Surrogate-model predictions

Calculations on K (110) [Im3̄m] on a V (110) [Im3̄m] substrate with ML-estimated r2SCAN+rVV10 yield a separation work of 0.95 J m⁻².
Calculations on Cr₅B₃ (001) [I4/mcm] on a LiTa₃O₈ (110) [C2/c] substrate with ML-estimated r2SCAN+rVV10 (remark: this method failed a lab check: work of separation) yield a separation work of 2.44 J m⁻².
With ML-estimated r2SCAN+rVV10, we obtain for ErAs (100) [Fm3̄m] on a MoO₂ (010) [P2₁/c] substrate a separation work of 1.3 J m⁻².
With ML-estimated r2SCAN+rVV10, we obtain for CuGaS₂ (101) [I4̄2d] on an AlInP₂ (100) [P4̄m2] [zincblende (110)] substrate a separation work of 1.18 J m⁻².